Rh<sub>2</sub>PtSb (102) surface (No. 123) by ML-r2SCAN → electron work function 4.77 eV
amorphous B0.8Mg0.2O1.4 on GaN by ML-r²SCAN with hybrid band edges (remark: a learned potential made the glass; this method failed a lab check) → conduction band offset (CBO, the insulator relative to the semiconductor) 4.16 eV